# Properties predicted by machine learning for known or invented materials (not first-principles results)

* Ag6(VF6)F6 [R-3]: ML-r2SCAN ρλ along the worst axis 266 ×10⁻¹⁶ Ω m²
* IrPdZn5 [P4/mmm]: ML-r2SCAN ρλ along the worst axis 12.3 ×10⁻¹⁶ Ω m²
* Au2Mn4Y3 [C2/m]: ML-r2SCAN ρλ along the worst axis 41.6 ×10⁻¹⁶ Ω m²
* GaIr4Ti5 [P4/mmm]: ML-r2SCAN ρλ along the worst axis 25.1 ×10⁻¹⁶ Ω m²
* AlPd7Sc2Zr6 [R3m]: ML-r2SCAN ρλ along the worst axis 32.1 ×10⁻¹⁶ Ω m²
* Sc2Re12CuGe11 [P-6m2]: ML-r2SCAN ρλ along the worst axis 49.1 ×10⁻¹⁶ Ω m²
* Ag4Mg3Y [P4/mmm]: ML-r2SCAN ρλ along the worst axis 12.3 ×10⁻¹⁶ Ω m²
* AgAuGe2Sc [I-4m2]: ML-r2SCAN ρλ along the worst axis 23.0 ×10⁻¹⁶ Ω m²
* ordered Zr0.5Ti0.5As0.5P0.5 [P-3m1]: ML-r2SCAN ρλ along the worst axis 42.5 ×10⁻¹⁶ Ω m²
* Ga2HfMn2O [P4mm]: ML-r2SCAN ρλ along the worst axis 57 ×10⁻¹⁶ Ω m²
* Al2InMg8 [Immm]: ML-r2SCAN ρλ along the worst axis 16.2 ×10⁻¹⁶ Ω m²
* Co3Ge2NRe11Sc [P1]: ML-r2SCAN ρλ along the worst axis 45.6 ×10⁻¹⁶ Ω m²
* Ag3La2Mg [Fmmm]: ML-r2SCAN ρλ along the worst axis 19.5 ×10⁻¹⁶ Ω m²
* Eu3Fe2La4Pd4Pt2 [P4/mbm]: ML-r2SCAN ρλ along the worst axis 45.6 ×10⁻¹⁶ Ω m²
* NbMnIrF [I-4m2]: ML-r2SCAN ρλ along the worst axis 79 ×10⁻¹⁶ Ω m²
* Al2Bi2La3Pt [P21/m]: ML-r2SCAN ρλ along the worst axis 62 ×10⁻¹⁶ Ω m²